These calculated values have been blurred a little, so none is exact.

Checked the approximate r²SCAN (VASP, relaxed) segregation energy from the bulk for Sn for Si in plane 4 (site 1, with 4 Si as neighbours) at a contact of amorphous Zr0.50Si0.50 on Si, sample 2 and got about 0.2 eV.
The value we adopt for the approximate r²SCAN activation energy of diffusion of W-vacancy-assisted migration of W-site Ru in W (tungsten) is 4.50 eV.
For the (Li<sub>i</sub>–Zn<sub>Ga</sub>) defect complex in GaN (gallium(III) nitride), the approximate HSE binding energy (positive if they attract) (Fermi level at the conduction band's bottom) is 0.7 eV.
System: a germanium telluride (100) [Fm-3m]/calcium peroxide (001) [I4/mmm] stack; functional: approximate r²SCAN+rVV10 with HSE06 band edges; valence offset (film less substrate): 2.62 eV.
Estimated segregation energy at the deepest site for molybdenum in titanium at 550 K (approximate r²SCAN): about -0.46 eV.
For boron substituted for gallium or indium at the interface between In<sub>0.25</sub>Ga<sub>0.75</sub>N and the GaN(0001) substrate (incorporated dose: 0.71x10^14 at/cm2), the approximate r²SCAN segregation energy (from the interior of GaN) is -0.3 eV.
For Ir-vacancy-assisted migration of Ir-site Sn in Ir (iridium), approximate r²SCAN gives the activation energy of diffusion as 3.76 eV.
For reference, the approximate HSE06 + SOC shift of the electron barrier for substitutional Se on the Si site (site 4, 4 Ti and 2 Ge neighbors) in the amorphous Ti<sub>0.50</sub>(Si,Ge)0.50 contact film on Si<sub>0.5</sub>Ge<sub>0.5</sub> (sample 14) is about -0.05 eV.
